Surrogate-model predictions.

Calculations on La on Hg's site in MgHgCd2Se4 (I-42m) with ML-r2SCAN+rVV10 with HSE06 band edges (remark: further charges may be stable) yield an E(+1/0) - E_VBM of 1.61 eV.

With ML-HSE06 hybrid DFT, we obtain for Pr on Bi's site in BiHgO3 (R3) (remark: further charges may be stable; 4f levels left out) an E(+1/0) - E_VBM of 0.48 eV.